Compound & Space group & System & Functional & Remark & Result \\
\hline
IrAsO3 & Pnma & - & ML-HSE06+D3 & - & static dielectric constant 14.0 \\
nickel iron aluminum oxide (NiFeAlO$_{4}$) & Imma & neutral O vacancy (VO), O-rich growth conditions & ML-r2SCAN meta-GGA & - & formation energy 4.76 eV \\
RbI(100) [Fm$\bar{3}$m]/HfZrO$_{4}$(101) [P$\bar{1}$] [baddeleyite (-101)] junction & - & - & ML-r²SCAN+rVV10 & this method failed a lab check & work of separation 0.55 J/m² \\
SnCr$_{8}$Ge$_{2}$SbN$_{4}$ & P$\bar{6}$m2 & - & ML-r2SCAN meta-GGA & - & mean linear thermal expansion at 300 K 11.8 ppm/K \\
amorphous Ba–Zr–Hf–O (17.6 at.% Ba, 11.8 at.% Zr, 9.8 at.% Hf and 60.8 at.% O) & - & - & ML-r²SCAN+rVV10 & a learned potential made the glass & Young's modulus 71 GPa \\
a-HfO$_{2}$/Be$_{3}$V interface & - & - & ML-r2SCAN meta-GGA & a learned potential made the glass; this method failed a lab check & effective work function 3.64 eV \\
TaRu on a 4H-SiC(0001) substrate & - & - & ML-r2SCAN meta-GGA & - & interface energy 1.22 J/m² \\
hafnium diarsenide & P4/nmm & neutral Hf vacancy (VHf), Hf-rich growth conditions & ML-r2SCAN meta-GGA & - & formation energy 3.37 eV \\